Estimates, from a fitted model

# ML-estimated C11 [GPa]; ML-estimated Youngs modulus [GPa]; ML-estimated formation enthalpy [eV/atom]
Mn0.98Mg0.01Ca0.01CTl0.3O2.7: 177 94 -1.70
Fe2CdLa2TeS5: 102 71 -1.39
NiSi3: 202 172 -0.21
Ga0.9Al0.1AsO4 [No. 152]: 57 59 -1.85
Sm2Ti2S7 [Fd-3m]: 128 100 -1.87
CdSrO2: 184 138 -2.21
Rh2In15Gd3: 114 83 -0.47
TiTe2SeO10: 111 98 -1.48
Ba0.85Sr0.15: 14.7 13.1 -0.03
ErVTe0.16O3.84: 274 174 -3.07
AlMnY: 131 114 -0.35
Nd0.95Tl0.05: 56 43.0 -0.12
MnSn: 108 107 -0.09
NiLiCl3: 51 32.8 -1.44
AlRb3Se3: 27.7 19.7 -1.41
Zn5Al7Mn3Hf3: 210 190 -0.33
Fe0.53Ni0.47: 236 192 -0.05
Sn3IrHo: 156 104 -0.62
CCu2MnO2: 136 83 -0.85
AlAsS4 [No. 152]: 36.0 29.5 -0.58
MnCeO3: 207 162 -2.99
Mn0.1Fe0.9Pt: 311 222 -0.26
Ru3Si: 407 313 -0.27
TbAlCa2: 48.8 45.1 -0.24